Learned estimates of DFT results for real and hypothetical materials.

Al₂Cu₃Pd₄ (P3̄m1), neutral copper vacancy (VCu), μ_Cu at the Cu-rich limit by ML-DFT (r2SCAN) -> ΔE_f 0.91 eV
Mg₃H₄O (R3̄m) by ML-r2SCAN+rVV10 -> direction-averaged phonon thermal conductivity of the isotopically pure crystal at 300 K from the Boltzmann transport equation with r2SCAN 21.6 W/(m·K)
MgGa₂O₄(001)/Rh(001) interface by ML-r2SCAN+rVV10 (remark: this method failed a lab check) -> work of separation 1.28 J m-2
Tb₂SrS₄ (Pnma) by ML-DFT (r2SCAN) -> bulk elastic modulus 63 GPa
amorphous Ta61Se34Ti5 oxide by ML-DFT (r2SCAN) (remark: a learned potential made the glass) -> estimated band gap including tail states 3.21 eV
InAlP₂(001) covered by ScSn₂ by ML-DFT (r2SCAN) -> energy per unit interface area -0.14 J m-2
amorphous silicon tellurium zirconium oxynitride (Si₀.₅₅Te₀.₃₈Zr₀.₀₇O₁.₆₀₇N₀.₂₆₂) by ML-DFT (r2SCAN) (remark: a learned potential made the glass) -> low-frequency dielectric constant 9.5
BaSn₀.₅Ti₀.₅O₃/Ba₀.₅Pb₀.₅HfO₃, coherently strained to (001)-oriented Y₀.₅Bi₀.₅ScO₃ by an ML model of a dielectric-dependent hybrid + SOC (remark: this method failed a lab check) -> CBO (Ba₀.₅Pb₀.₅HfO₃ relative to BaSn₀.₅Ti₀.₅O₃) -0.07 eV